AgMg(110) in contact with rutile-structured TiO2(101) / ML-r2SCAN+rVV10 with HSE06 band edges / n-type SBH 0.37 eV
orthorhombic PtSi(100)/orthorhombic AlInN2(010) [wurtzite (10-10)] stack, coincidence cell 4 / ML-r2SCAN+rVV10 with HSE06 band edges (remark: this method failed a lab check) / n-type SBH 0.58 eV
SrSnO3/KTaO3 heterojunction on SrTiO3(001) / an ML model of a dielectric-dependent hybrid + SOC (remark: this method failed a lab check) / VBO (first layer − the second layer) -0.37 eV
monolayer SnS2 on TaC(100) / ML-r2SCAN+rVV10 with HSE06 band edges (remark: this method failed a lab check) / n-type SBH 0.14 eV
In2MoO6 in P212121 / ML-r2SCAN / shear modulus 59 GPa
SrCu2SnSe4 in I222 / ML-r2SCAN+rVV10 / electron band mass 0.42 mₑ
amorphous SiO2/HfO2 with a mixed-oxide dipole layer (50% Ho, 50% Zr, 3.6×10¹⁴ cations/cm²) / ML-r2SCAN (remark: a learned potential made the glass; this method failed a lab check; the HfO2 is largely crystalline) / shift in threshold voltage -0.209 V
La6Ce3Hf3Zr6N22 in No. 143 / ML-r2SCAN / static dielectric constant κ 61.4
Cr2FeB4 in No. 60 / ML-r2SCAN / bulk modulus B0 244 GPa
BaCaMgO3 in No. 164 / ML-r2SCAN / ΔEf -2.86 eV atom⁻¹
FeGe contact to Si(110), with In segregated at the interface / ML-r2SCAN with HSE06 band edges (remark: this method failed a lab check) / n-type SBH 0.46 eV
Ba7Ta2Zn9O21 in P-1 / ML-HSE06 / estimated electronic band gap 4.22 eV
Bi4CSeO10 in No. 39 / ML-r2SCAN / clamped-ion permittivity ε∞ computed with the r2SCAN functional 4.94
amorphous HfO2 covered by Sn3Zn, interfacial oxygen 2 nm⁻² / ML-r2SCAN (remark: a learned potential made the glass) / ideal work of separation with unrelaxed surfaces 1.66 J/m²
ScRu6Ca5 in No. 65 / ML-r2SCAN / ωp 3.78 eV
SrAgF4 in C2/m, Ca on Sr's site / ML-HSE06 (remark: further charges may be stable) / (1-/0) CTL above the VBM 3.20 eV
amorphous Zr73Sc27 oxynitride with 47% N / ML-r2SCAN with HSE06's shift (remark: a learned potential made the glass; this method failed a lab check) / estimated optical band gap Eg from the Tauc plot 3.08 eV
LuIr2 in Fd-3m / ML-r2SCAN / ωp 2.74 eV
Cd9Ge3As6W2S8 in No. 139 / ML-r2SCAN / ωp 1.93 eV
MgCu3Ru4O12 in Im-3, (100) surface / ML-RPBE / RPBE ΔE_ads(*H) -0.83 eV
Ca4Ag3Sn in No. 64 / ML-r2SCAN / ωp 3.30 eV
Fm-3m CaS(100) on R-3m LaCuO2(01-12) / ML-r2SCAN+rVV10 with HSE06 band edges / VBO (film − the substrate) 0.43 eV
Sr2GeS8O28 in Imm2 / ML-r2SCAN / static dielectric constant κ 5.87
amorphous indium gallium zinc silicon oxide (Ga/(In+Ga+Zn+Si) = 0.26, Zn/(In+Ga+Zn+Si) = 0.23, Si/(In+Ga+Zn+Si) = 0.21) / ML-r2SCAN (remark: a learned potential made the glass) / static dielectric constant 11.2
OsO2 in No. 225, O_i, optimal growth conditions for forming the defect / ML-r2SCAN with HSE06 band edges (remark: further charges may be stable) / defect formation energy at mid-gap 3.65 eV
RaPtPoO6 in No. 149 / ML-r2SCAN / estimated electronic band gap 1.25 eV
amorphous Zr0.6Al0.4O1.8 on InSb / ML-r2SCAN with hybrid band edges (remark: a learned potential made the glass; this method failed a lab check) / CBO (insulator − the semiconductor) 3.03 eV
CuFeSb4S8 in No. 2 / ML-r2SCAN / orientation-averaged linear expansion coefficient α(300 K) 16.2 ×10⁻⁶ K⁻¹
KNaMg2Sb2 in No. 99 / ML-r2SCAN+rVV10 (remark: without LO-TO splitting) / maximum zone-center phonon frequency (no LO-TO splitting) 263 cm-1
Si3N4 in No. 159, As_Si / ML-HSE06 (remark: further charges may be stable) / (1-/0) CTL above the VBM 3.53 eV
TaSe2/single-layer ZrNCl / ML-r2SCAN+rVV10 / work of separation without relaxation 0.23 J/m²
Ga2SiO4Br2 in No. 62, P_Ga / ML-r2SCAN with HSE06 band edges (remark: further charges may be stable) / (0/1+) CTL above the VBM 2.93 eV